BaAgScTe₃(111) surface (P2₁/m, No. 11), from the bulk band edges by ML-HSE06 → IP 4.56 eV
Al(100) on top of La₂SiO₅(101̄) by ML-r2SCAN+rVV10 with HSE06 band edges (remark: this method failed a lab check) → n-SBH 2.10 eV
Zn₃GaS₃N(112̄0) surface (P3m1, No. 156) by ML-r²SCAN → IP 6.05 eV
Y₁₀Hg₉Te₁₈S₃ (Fmm2, No. 42) by ML-r2SCAN+rVV10 → shear modulus 19.4 GPa
C₁₈H₁₇N₃OS (P1̄, No. 2) by ML-r2SCAN+rVV10 → bulk modulus B_0 12.4 GPa
NaY₆Au₃O₅ (R3m, No. 160) by ML-r²SCAN → bulk modulus B_0 96 GPa
GdGaO₃(001) on a ScAlN₂(110) [wurtzite (10-10)] substrate, fit 2 by ML-r2SCAN+rVV10 with HSE06 band edges (remark: 4f levels left out) → valence-band offset (film minus the substrate) -1.77 eV
SrLaGa3O7 (Cmm2) by ML-HSE06 → high-frequency dielectric constant 3.25
Lu₀.₈Hf₀.₂O₁.₆/SiGe stack by ML-r2SCAN with hybrid band edges (remark: a learned potential made the glass; this method failed a lab check) → conduction-band offset (insulator minus the semiconductor) 2.18 eV
YPd(001) surface (Cmcm, No. 63) by ML-RPBE → workfunction 3.28 eV
CsAgCdCl₄ (P2₁/m, No. 11) by ML-r2SCAN+rVV10 → enthalpy of formation -1.44 eV per atom
K₂PtF₆(011̄5) surface (R3̄, No. 148) by ML-r2SCAN+D4 → E_surf 0.28 J/m2
FeSnMoO6 (C2/c) by ML-r2SCAN+U → hole effective mass m_p* 9.8 m0
β-Al0.5In0.5GaO3/β-Al0.75Ga1.25O3 on β-Al1.25Ga0.75O3(010) by an ML model of a dielectric-dependent hybrid+SOC (remark: this method failed a lab check) → conduction-band offset (second layer minus the first layer) 1.07 eV
CaLu5In5SiO18 (Cm) by ML-r2SCAN0 → enthalpy of formation -2.88 eV per atom
cubic GeTe(100) with a NiF₂(100) overlayer by ML-r2SCAN+rVV10 (remark: this method failed a lab check) → work of separation W_sep 0.45 J/m2
BaInGe₂S₆ (C2/c, No. 15) by ML-r2SCAN+rVV10 → predicted band gap 0.00 eV
MgVAu₄F₂₄ (P1, No. 1) by ML-r2SCAN+rVV10 → electron effective mass 13.3 m0
SrGe4 (I4/mmm), (101) surface by ML-r²SCAN → E_surf 0.50 J/m2
AsTeS glass (atomic ratio As:Te:S = 22:52:26) by ML-r2SCAN+rVV10 (remark: a learned potential made the glass) → Young modulus 17.7 GPa
CsGaCr2O8 (R-3m) by ML-r²SCAN → high-frequency dielectric constant 3.32
Al₀.₉₃₇₅Ga₀.₀₆₂₅P₀.₇₅Sb₀.₂₅/AlP heterojunction, strained to GaAs (001) by ML-HSE06+SOC (remark: this method failed a lab check) → conduction-band offset (second layer minus the first layer) -0.25 eV
La₄Cu₂SeSO₅ (P4mm, No. 99), P substitutional on S, under the most favorable growth conditions for the defect by ML-r2SCAN with HSE06 band edges (remark: further charges may be stable) → defect formation energy E^f for a mid-gap Fermi level 1.21 eV
Cd9AgH21C8N8O8 (P21) by ML-r2SCAN+rVV10 → bulk modulus B_0 33.4 GPa